Approximate values from a learned model for materials that may not exist:

crystalline TiW on amorphous Al2O3
functional: ML-r²SCAN
remark: a learned potential made the glass; this method failed a lab check
effective work function (EWF): 4.1 eV

rhombohedral Ti3MnZnFe3Bi8O24 (R3, #146)
functional: ML-r2SCAN+U
predicted band-gap energy: 1.6 eV

α-In2Se3 monolayer (tetrahedral In down) on a Ni(100) electrode
functional: ML-r2SCAN+rVV10 with HSE06 band edges
remark: this method failed a lab check
Schottky barrier height for electrons: 0.2 eV

hexagonal tantalum diboride (P6/mmm, #191), neutral B vacancy defect, B-rich
functional: ML-r²SCAN
formation energy E_f: -0.5 eV

monoclinic NaTlO (C2/m, #12)
functional: ML-r2SCAN+rVV10
bulk modulus K: 32 GPa

rhombohedral Y3FeNi8 (R-3m, #166)
functional: ML-HSE
predicted band-gap energy: 0.0 eV

orthorhombic FeNi2Pd6 (Fmmm, #69)
functional: ML-r²SCAN
intrinsic resistivity at 300 K: 3.6 μΩ cm

CoSi2(111) (Fm-3m)/InF3(01-12) (R-3c) stack
functional: ML-r2SCAN+rVV10 with HSE06 band edges
remark: this method failed a lab check
Schottky barrier height for electrons: 0.8 eV